# Neural-network predictions

Calculations on poly(triazine imide) (C2HN3) (space group P63/mcm) with ML-r²SCAN (remark: without LO-TO splitting) yield a highest phonon wavenumber at q = 0 (without LO–TO splitting) of 3562 1/cm. With ML-r²SCAN, we obtain for NdYCu2O2S2 (space group P4mm) (remark: without LO-TO splitting) a highest phonon wavenumber at q = 0 (without LO–TO splitting) of 524 1/cm. With ML-r²SCAN, we obtain for BaBi2Yb2O7 (space group R32) (remark: without LO-TO splitting) a highest phonon wavenumber at q = 0 (without LO–TO splitting) of 667 1/cm. With ML-r²SCAN, we obtain for Zr5O6 (space group P63/mcm) (remark: without LO-TO splitting) a highest phonon wavenumber at q = 0 (without LO–TO splitting) of 592 1/cm.